Approximate values from a learned model for real and hypothetical materials (not first-principles results):

Calculations on crystalline HfRhN2/a-Al2O3, interfacial oxygen 2 nm⁻² with ML-DFT (r2SCAN) (remark: a learned potential made the glass) yield an unrelaxed work of separation of 3.2 J/m^2.